# Predictions of a model fitted to DFT for real and hypothetical materials

Crystal & Symmetry & Functional & Poisson ratio \\
\hline
Ag$_2$ZrHf & Cmmm & ML-DFT-r2SCAN & 0.33 \\